Machine-learning estimates, not calculations

crystal	functional	remark	result
Pd(111)/RuO2(101)	surrogate r²SCAN+rVV10	this method has passed no lab check, and failed one on pairs that react	ideal work of separation (W_sep) 2.07 J m⁻²
Ti5Si4(101) [P41212] covered by V3Si(110) [Pm-3n]	surrogate r²SCAN+rVV10	-	separation work 4.67 J m⁻²